None of the values below was calculated or measured; each is a machine-learned estimate of what the named method would yield. Some random noise has been added.

[surrogate HSE06] The interstitial trapping energy (energy before capture minus energy after, neutral charge states throughout) for the vacancy-centred Al2V cluster in silicon after capturing a single Co interstitial is 2.2 eV.
Result for the Ru_i defect adjacent to O occupying one Ge site in SiGe, ordered as zinc blende (the real alloy is random), surrogate HSE06 level, defect binding energy (pair and separate parts all uncharged, positive means bound): 2.40 eV.
Property: binding energy (cost of moving the two defects far apart, all species neutral); system: the F_Ge substitutional defect immediately neighbouring Cl occupying one Ge site in germanium; surrogate HSE06 value: 2.37 eV.
[surrogate HSE06] The complex binding energy (sum of the two neutral formation energies minus that of the neutral pair) for interstitial Zn in the first coordination shell of the Co interstitial in SiGe, ordered as zinc blende (the real alloy is random) is about 1.3 eV.
The binding energy of the added interstitial that surrogate HSE06 assigns to Ge (Fd-3m) containing the Fe_i defect attached to a cluster of three Sb substituted next to a vacancy (remark: all defects neutral) is 2.52 eV.
We report the surrogate HSE06 pair binding energy (energy of the isolated neutral defects minus that of the neutral pair) for an extra Ni atom between lattice sites as a nearest neighbour of one Cr atom in place of a host Ge atom in germanium as about 1.6 eV.
The table lists the surrogate HSE06 defect-defect binding energy for N substituting for Ge in the first coordination shell of a single Li interstitial in SiGe (F-43m) (remark: all defects neutral) as about 0.9 eV.
Surrogate HSE06 | interstitial Li and the Ni-on-Ge substitution side by side in germanium | association energy (energy released on pairing, with all species neutral) | about 1.1 eV
In the case of the complex formed when interstitial Cl joins a monovacancy with four C substituted in its first shell in germanium, the interstitial detachment energy (cost of moving the added interstitial far from the cluster, all species neutral) from surrogate HSE06 is 3.72 eV.
Within surrogate HSE06, the defect-defect binding energy for a single Fe atom replacing Si adjacent to Ca substituting for Si in SiGe, ordered as zinc blende (the real alloy is random) (remark: all defects neutral) comes to about 0.8 eV.
